Estimated by a model fitted to DFT

| formula | system | method | remark | result |
|---|---|---|---|---|
| alpha-quartz silica | N at an interstitial site complexed with vanadium at an interstitial site | surrogate HSE06 hybrid DFT | shallow levels aren't counted | (-/2-) thermodynamic transition level below the conduction band edge 0.1 eV |
| α-alumina | C replacing O complexed with Lu replacing Al | ML-predicted HSE06 hybrid DFT | shallow levels aren't counted | (6+/4+) thermodynamic transition level above the valence band edge 0.92 eV |